A fitted model's guesses for real and hypothetical materials (not simulated directly)

tetragonal HgAu$_2$S$_4$ [P-42m]
functional: ML-DFT (r2SCAN)
hole mass: 1.14 m_e

MnB3Ga [Immm], (101) surface
functional: ML-DFT (r2SCAN)
surface energy: 1.28 J/m2

In$_{0.0625}$Ga$_{0.9375}$As$_{0.6875}$Sb$_{0.3125}$/GaAs$_{0.0625}$Sb$_{0.9375}$, strained to InP (001)
functional: ML-HSE06+SOC
remark: this method failed a lab check
hole barrier from the first layer into the second: -0.46 eV

amorphous Zn84Ge16 oxide
functional: ML-r2SCAN+rVV10
remark: a learned potential made the glass
density: 5.31 g/cm³

cubic KAg$_3$Se$_2$(111) [Fd-3m], from the bulk band edges
functional: ML-DFT (r2SCAN)
ionization potential: 4.20 eV

KRb₅Te₃Mo₃S₈ [Pbcm, #57]
functional: ML-r2SCAN+rVV10
hole mass: 3.5 m_e

tetragonal RuSiGe [P4/nmm]
functional: ML-DFT (r2SCAN)
bulk modulus: 179 GPa

glassy Ge$_{0.16}$Si$_{0.2}$S$_{0.64}$
functional: ML-r2SCAN+D3
remark: a learned potential made the glass
estimated gap without tail states: 2.58 eV

monoclinic Mg$_2$Zn$_6$Te$_2$Se$_3$S$_3$ [Cm]
functional: ML-HSEsol
formation energy: -0.94 eV/atom

hexagonal Zr$_4$AlC$_2$Sb [P-6m2]
functional: ML-DFT (r2SCAN)
plasma frequency: 4.16 eV

MgCdTe2 [P-4m2], F on Te's site
functional: an ML model of the study of a defect (r2SCAN+rVV10, against HSE06's band edges, with one trapped carrier's self-interaction removed)
remark: further charges may be stable
defect's formation energy in mid-gap, under the growth that favours it: 1.73 eV

monoclinic BaSb$_2$F$_8$ [C2/m]
functional: ML-r2SCAN+U+rVV10
hole mass: 2.95 m_e